# Learned estimates of DFT results for materials that may not exist

With ML-r2SCAN meta-GGA, we obtain for Ru$_{4}$In$_{7}$Mg$_{3}$Sr$_{4}$ [C2/m] a Drude plasma frequency of 2.63 eV.
With ML-r2SCAN meta-GGA, we obtain for Mo$_{2}$Fe$_{12}$Al$_{15}$Ta$_{10}$Y$_{27}$ [P$\bar{4}$m2] a Drude plasma frequency of 1.41 eV.
With ML-r2SCAN meta-GGA, we obtain for In$_{4}$Nb$_{5}$Ca [P4/mmm] a Drude plasma frequency of 3.82 eV.
With ML-r2SCAN meta-GGA, we obtain for Ag$_{2}$ScY [P4/mmm] a Drude plasma frequency of 4.79 eV.
Calculations on Pt$_{3}$Nd [P6$_{3}$/mmc] with ML-r2SCAN meta-GGA yield a Drude plasma frequency of 3.47 eV.
With ML-r2SCAN meta-GGA, we obtain for TaNbSn [P4/nmm] a Drude plasma frequency of 4.00 eV.
Calculations on AuPt$_{3}$La$_{2}$Si$_{4}$ [P$\bar{4}$m2] with ML-r2SCAN meta-GGA yield a Drude plasma frequency of 4.73 eV.
Calculations on ZnAuBaGe$_{2}$ [Ibca] with ML-r2SCAN meta-GGA yield a Drude plasma frequency of 4.23 eV.
With ML-r2SCAN, from the Fermi surface, we obtain for MoTi$_{5}$ [Cmmm] an average plasma frequency of 3.41 eV.
Calculations on In$_{9}$Ni$_{4}$Gd$_{11}$ [Cmmm] with ML-r2SCAN meta-GGA yield a Drude plasma frequency of 2.48 eV.
Calculations on AgZrY$_{2}$ [Imm2] with ML-r2SCAN meta-GGA yield a Drude plasma frequency of 2.93 eV.
With ML-r2SCAN meta-GGA, we obtain for U4Re7Si6 [Im-3m] a Drude plasma frequency of 2.08 eV.
With ML-r2SCAN meta-GGA, we obtain for Au$_{2}$CuMg [Fm$\bar{3}$m] a Drude plasma frequency of 8.85 eV.
Calculations on CaPt2GeSb [P21/m] with ML-r2SCAN meta-GGA yield a Drude plasma frequency of 4.47 eV.
Calculations on IrReMo$_{6}$ [Pm$\bar{3}$] with ML-r2SCAN meta-GGA yield a Drude plasma frequency of 4.73 eV.
Calculations on Ba18Sr11Ca8Mg2 [P3m1] with ML-r2SCAN meta-GGA yield a Drude plasma frequency of 1.06 eV.